Machine-learning estimates, not calculations

{"compound": "rutile GeO2", "system": "N substituting for O paired with substitutional Nb on the Ge sublattice", "method": "ML-predicted HSE06", "neutral complex dissociation energy [eV]": 2.21}
{"compound": "HfO2", "space_group": "P21/c", "system": "+3 state of Sc on interstitial sites, monoclinic", "method": "ML-estimated r2SCAN", "migration energy [eV]": 2.59}
{"compound": "wurtzite AlN", "system": "complex of one Y atom in place of a host Al atom and Cr at an interstitial site at nearest-neighbour separation", "method": "surrogate HSE06", "pair binding energy at total charge +2 [eV]": 0.36}
{"compound": "beta-Si3N4", "system": "Sn on Si's site next to Sn on Si's site", "method": "surrogate HSE06", "pair binding energy at total charge -4 [eV]": -1.24}
{"compound": "anatase TiO2", "system": "Be on Ti's site next to interstitial F", "method": "ML-estimated HSE06", "pair binding energy at total charge -3 [eV]": 0.17}
{"compound": "MgO", "space_group": "Fm-3m", "system": "substitutional Y on the Mg sublattice beside a Fe_Mg substitution", "method": "estimated HSE06", "remark": "shallow levels aren't counted", "transition level above valence band (0/-1) [eV]": 6.35}
{"compound": "monoclinic ZrO2", "system": "nearest-neighbor pair of an O_i interstitial and iodine at an oxygen site", "method": "ML-HSE06", "binding energy (positive if they attract) (between neutral defects) [eV]": 2.75}
{"compound": "zinc-blende GaAs", "system": "substitutional Sc on the Ga site as a nearest neighbour of a single Si atom replacing As", "method": "ML-predicted HSE06", "binding energy (positive if they attract) (between neutral defects) [eV]": 0.04}
{"compound": "wurtzite GaN", "system": "Mo_Ga-Y_Ga pair", "method": "estimated HSE06", "stabilization energy of the pair in Mo_Ga(0) + Y_Ga(0) → Mo_Ga–Y_Ga(0) [eV]": 0.17}
{"compound": "InP", "space_group": "F-43m", "system": "Mn_i, q = +3, zinc-blende", "method": "estimated r2SCAN", "migration energy [eV]": 1.21}
{"compound": "C", "space_group": "Fd-3m", "system": "Ag on interstitial sites [+1], diamond-cubic", "method": "ML-predicted HSE06", "hopping barrier for long-range diffusion [eV]": 3.97}
{"compound": "bulk 2H-WS2", "system": "nearest-neighbour pair of Ga substituting for S and the Se-on-S substitution", "method": "ML-predicted HSE06", "binding energy at E_F = the conduction band's bottom [eV]": 0.02}
{"compound": "CuAu-I ordered InGaAs2", "space_group": "P-4m2", "system": "substitutional P on the In site directly beside the P_Ga substitutional defect, an ordered alloy", "method": "ML-predicted HSE06", "remark": "shallow levels aren't counted", "+2/0 level, VBM-referenced [eV]": 0.61}
{"compound": "SnO2", "space_group": "P42/mnm", "system": "Be(Sn) diffusing via V(Sn) in the -6 charge state, rutile", "method": "ML-predicted r2SCAN", "hopping barrier for long-range diffusion [eV]": 1.8}
{"compound": "Si2N2O", "space_group": "Cmc21", "system": "B on Si's site next to Ti on Si's site", "method": "ML-estimated HSE06", "binding energy of the complex formed via B_Si(0) + Ti_Si(0) → B_Si–Ti_Si(0) [eV]": 0.39}
{"compound": "4H-SiC", "system": "nearest-neighbor pair of a Fe atom at an interstitial site and Ti in place of one Si atom", "method": "ML-HSE06", "remark": "shallow levels aren't counted", "transition level above valence band (+1/0) [eV]": 1.96}
{"compound": "α-quartz SiO2", "system": "carbon in place of one oxygen atom next to a silicon vacancy", "method": "estimated HSE06", "remark": "shallow levels aren't counted", "transition level above valence band (-2/-3) [eV]": 6.82}
{"compound": "β-Ga2O3", "system": "Ta_Ga-Li_i complex", "method": "surrogate HSE06", "remark": "shallow levels aren't counted", "ε(+3/+2) above the valence band maximum [eV]": 2.97}
{"compound": "Si", "system": "Pd on Si moving with a neighbouring V_Si with charge +2, diamond-cubic", "method": "ML-estimated HSE06", "migration barrier [eV]": 1.5}
{"compound": "bixbyite Y2O3", "system": "Co atom at an interstitial site next to a F atom at an interstitial site", "method": "ML-HSE06", "pair binding energy (Co_i(+2) + F_i(-1) → Co_i–F_i(+1)) [eV]": 0.85}
{"compound": "HfZrO4", "space_group": "Pc", "system": "Si substituting for Zr next to Zn in place of one Hf atom, an ordered alloy", "method": "ML-predicted HSE06", "remark": "shallow levels aren't counted", "position of the -1/-2 level above the VBM [eV]": 1.38}
{"compound": "orthorhombic NiSi", "system": "Pd_Si-V_Si pair", "method": "ML-r2SCAN", "migration barrier [eV]": 1.7}
{"compound": "InGaZnO4", "space_group": "P2/m", "system": "one Re atom in place of a host In atom directly beside W substituting for Zn, an ordered alloy", "method": "surrogate HSE06", "binding energy (positive if they attract) (Re_In(+2) + W_Zn(+3) → Re_In–W_Zn(+5)) [eV]": -1.5}
{"compound": "BAs", "space_group": "F-43m", "system": "H(i) [+1], zinc-blende", "method": "ML-estimated HSE06", "migration energy [eV]": 0.62}
{"compound": "zinc-blende ZnTe", "system": "interstitial He [+2]", "method": "ML-estimated r2SCAN", "energy barrier for diffusion (excluding formation) [eV]": 0.74}
{"compound": "bulk 2H-MoS2", "system": "C on the S sublattice immediately neighbouring an extra F atom between lattice sites", "method": "ML-HSE06", "fixed-charge binding energy for C_S(-1) + F_i(-1) → C_S–F_i(-2) [eV]": -0.03}
{"compound": "3C-GaP", "system": "In_Ga substitution paired with an extra, interstitial Cl atom", "method": "surrogate HSE06", "remark": "shallow levels aren't counted", "energy of the +1/0 transition below the conduction band bottom [eV]": 1.18}
{"compound": "α-Al2O3", "system": "complex of Hf at a site normally held by Al and one P atom in place of a host Al atom at nearest-neighbour separation", "method": "ML-HSE06", "remark": "shallow levels aren't counted", "transition level above valence band (-1/-3) [eV]": 6.77}
{"compound": "alpha-Ge", "system": "Bi_Ge-V_Ge pair", "method": "ML-predicted HSE06", "binding energy (positive if they attract) (between neutral defects) [eV]": 1.91}
{"compound": "zircon (ZrSiO4)", "system": "Be_Zr-Nb_Si complex", "method": "surrogate HSE06", "remark": "shallow levels aren't counted", "distance of the +2/+1 level below the conduction band [eV]": 6.25}
{"compound": "fluorite CeO2", "system": "Te substituting for O as a nearest neighbour of Ca at a site normally held by Ce", "method": "ML-predicted HSE06", "binding energy (Fermi level at mid-gap) [eV]": 1.08}
{"compound": "SnO", "system": "0 state of mobile interstitial Mo, tetragonal", "method": "ML-r2SCAN", "hopping barrier for long-range diffusion [eV]": 1.07}